Surrogate-model predictions

carborundum (SiC) [No. 186], Mg_i diffusion, 4H, doubly positive
functional: ML-predicted r²SCAN
migration barrier: 2.46 eV

ferroelectric orthorhombic hafnium(IV) oxide, nearest-neighbor Se_O–O_i pair
functional: ML-HSE
remark: shallow levels aren't counted
trap level E_t − E_v (2-/0): 2.73 eV

h-BN [P63/mmc], C on B's site next to interstitial Cr
functional: estimated HSE
pairing energy (energy cost of separating the pair) for neutral defects: 1.82 eV

gallium mononitride (GaN), nearest-neighbor Nb_Ga–Ga_i pair
functional: surrogate HSE
pairing energy (energy cost of separating the pair) for (Nb_Ga–Ga_i)²⁺ from Nb_Ga¹⁺ + Ga_i¹⁺: 0.71 eV

rutile tin(IV) oxide, nearest-neighbor Ca_Sn–Te_O pair
functional: estimated HSE
remark: shallow levels aren't counted
trap level E_t − E_v (2-/1-): 2.26 eV

magnesium monoxide (MgO), nearest-neighbor B_Mg–Te_O pair
functional: ML-predicted HSE
pairing energy (energy cost of separating the pair) for (B_Mg–Te_O)⁰ from B_Mg⁰ + Te_O⁰: 1.82 eV

ordered Hf0.5Zr0.5O2 [No. 7], nearest-neighbor Al_Zr–W_Hf pair, compositionally ordered alloy
functional: ML-predicted HSE
remark: shallow levels aren't counted
trap level E_t − E_v (1+/2+): 0.68 eV

zinc-blende InP [F-43m], N on P's site next to Si on In's site
functional: surrogate HSE
pairing energy (energy cost of separating the pair) for E_F at midgap: -0.09 eV

gallium monophosphide (GaP), Pt_i diffusion, doubly positive
functional: ML-estimated r²SCAN
migration barrier: 1.04 eV

aluminum(III) oxide (Al2O3) [No. 12], vacancy-mediated bromine diffusion on the oxygen sublattice, θ-phase, triply positive
functional: ML-predicted r²SCAN
migration barrier: 2.48 eV

α-quartz silicon(IV) oxide, nearest-neighbor K_i–O_i pair
functional: ML-estimated HSE
pairing energy (energy cost of separating the pair) for E_F at the CBM: 0.6 eV

m-zirconium(IV) oxide, nearest-neighbor F_i–K_i pair
functional: ML-HSE
remark: shallow levels aren't counted
trap level E_t − E_v (0/1+): 1.07 eV